Surrogate-model predictions

At the ML-estimated HSE06 level, the (Sc_{In}–V_{In}) defect complex in bixbyite indium oxide (Ia-3, cubic) shows an Eb for Sc_{In}^× + V_{In}^× ⇌ (Sc_{In}-V_{In})^× (> 0 is attractive) of 0.28 eV.

According to ML-estimated HSE06, the (B_{Si}–Ga_{O}) defect complex in sinoite (disilicon dinitride oxide) has an Eb for EF at midgap (> 0 is attractive) of 1.39 eV.

At the ML-predicted HSE06 level, Mg on Hf's site next to Se on O's site in HfO2 (Pca21) shows an Eb for Mg_{Hf}′′ + Se_{O}^× ⇌ (Mg_{Hf}-Se_{O})′′ (> 0 is attractive) of 0.57 eV.

According to ML-HSE06, the (La_{Ga}–O_{i}) defect complex in beta-gallium oxide has an Eb for Fermi level at the host's own trapped hole's level (> 0 is attractive) of 0.54 eV.

At the surrogate HSE06 level, the (Bi_{Si}–Li_{i}) defect complex in diamond cubic silicon shows an Eb for Bi_{Si}^× + Li_{i}^• ⇌ (Bi_{Si}-Li_{i})^• (> 0 is attractive) of -0.03 eV.

At the ML-estimated HSE06 level, interstitial manganese paired with interstitial vanadium in periclase (magnesium oxide) shows an Eb for EF at midgap (> 0 is attractive) of -0.2 eV.

According to ML-estimated HSE06, N on S's site next to Sc on Mo's site in 2H-MoS2 (P63/mmc) has an Eb for N_{S}′ + Sc_{Mo}′ ⇌ (N_{S}-Sc_{Mo})′′ (> 0 is attractive) of -0.04 eV.

According to ML-HSE06, the (Sn_{Si}–N_{i}) defect complex in α-quartz silica (P3221, trigonal) has an Eb for Sn_{Si}^× + N_{i}^× ⇌ (Sn_{Si}-N_{i})^× (> 0 is attractive) of 0.37 eV.

At the ML-estimated HSE06 level, the (Br_{Te}–V_{Te}) defect complex in sphalerite-type cadmium telluride shows an Eb for Br_{Te}^• + V_{Te}^•• ⇌ (Br_{Te}-V_{Te})^••• (> 0 is attractive) of -0.38 eV.

At the ML-predicted HSE06 level, Si on As's site next to interstitial K in zinc-blende GaAs (F-43m) shows an Eb for EF at the CBM (> 0 is attractive) of 0.39 eV.

According to estimated HSE06, the (Al_{Si}–Se_{C}) defect complex in 4H-silicon carbide has an Eb for Al_{Si}′ + Se_{C}^× ⇌ (Al_{Si}-Se_{C})′ (> 0 is attractive) of 0.49 eV.

According to ML-estimated HSE06, the (Cu_{i}–Cu_{i}) defect complex in zincite (zinc oxide) has an Eb for Cu_{i}^• + Cu_{i}^•• ⇌ (Cu_{i}-Cu_{i})^••• (> 0 is attractive) of -0.69 eV.

According to estimated HSE06, P on Zr's site next to Y on Si's site in ZrSiO4 (I41/amd) has an Eb for neutral pair from neutral constituents (> 0 is attractive) of 5.3 eV.

According to ML-HSE06, the (Hf_{Ga}–Sn_{Ga}) defect complex in wurtzite gallium nitride (P63mc, hexagonal) has an Eb for Hf_{Ga}^• + Sn_{Ga}^• + e⁻ ⇌ (Hf_{Ga}-Sn_{Ga})^• (> 0 is attractive) of -0.33 eV.

At the estimated HSE06 level, the (Mg_{Si}–Na_{Si}) defect complex in beta-silicon nitride shows an Eb for Mg_{Si}′ + Na_{Si}′ ⇌ (Mg_{Si}-Na_{Si})′′ (> 0 is attractive) of 0.59 eV.

At the surrogate HSE06 level, the (Hf_{In}–Sn_{In}) defect complex in zinc-blende indium phosphide shows an Eb for EF at the VBM (> 0 is attractive) of -0.29 eV.

At the ML-predicted HSE06 level, the (Mn_{W}–Zn_{W}) defect complex in 2H-tungsten disulfide (P63/mmc, hexagonal) shows an Eb for neutral pair from neutral constituents (> 0 is attractive) of 0.86 eV.

At the ML-predicted HSE06 level, the (Pd_{C}–K_{i}) defect complex in cubic diamond (carbon) shows an Eb for Pd_{C}′ + K_{i}^• ⇌ (Pd_{C}-K_{i})^× (> 0 is attractive) of 2.13 eV.

At the estimated HSE06 level, La on Ga's site next to Mo on Ga's site in zinc-blende GaP (F-43m) shows an Eb for La_{Ga}^× + Mo_{Ga}′ ⇌ (La_{Ga}-Mo_{Ga})′ (> 0 is attractive) of 0.16 eV.

According to ML-HSE06, Mg on Cu's site next to Sc on Cu's site in Cu2O (Pn-3m) has an Eb for Mg_{Cu}^× + Sc_{Cu}^• ⇌ (Mg_{Cu}-Sc_{Cu})^• (> 0 is attractive) of 0.65 eV.

At the ML-predicted HSE06 level, the (Ti_{B}–W_{B}) defect complex in cubic boron arsenide shows an Eb for Ti_{B}^• + W_{B}^• ⇌ (Ti_{B}-W_{B})^•• (> 0 is attractive) of 0.01 eV.

According to estimated HSE06, Ag on Y's site next to Cd on Y's site in cubic Y2O3 (Ia-3) has an Eb for Ag_{Y}^× + Cd_{Y}^• ⇌ (Ag_{Y}-Cd_{Y})^• (> 0 is attractive) of 0.87 eV.

At the surrogate HSE06 level, the (Ti_{Al}–Cr_{i}) defect complex in alpha-alumina shows an Eb for Ti_{Al}^× + Cr_{i}^• ⇌ (Ti_{Al}-Cr_{i})^• (> 0 is attractive) of 0.69 eV.

At the ML-HSE06 level, the (N_{O}–Zn_{Ga}) defect complex in IGZO (P2/m, monoclinic) (atomically ordered alloy) shows an Eb for N_{O}^•••• + Zn_{Ga}^× ⇌ (N_{O}-Zn_{Ga})^•••• (> 0 is attractive) of 2.43 eV.